- In0.3125Al0.6875As0.9375P0.0625/MgS interface on GaAs(001): ML-HSE06+SOC (remark: this method failed a lab check) hole barrier from the first layer into the second 2.44 eV
- Ag2HgSiTeS3 [Cm, monoclinic]: ML-r2SCAN+rVV10 bulk modulus 51.8 GPa
- Ti3Ir/GaN(0001) contact: ML-r2SCAN with HSE06 band edges (remark: this method failed a lab check) electron barrier 0.48 eV
- monoclinic MoO2(10-1)/KPrTe2(10-14) interface: ML-r2SCAN+rVV10 with HSE06 band edges (remark: this method failed a lab check; 4f levels left out) electron barrier 1.45 eV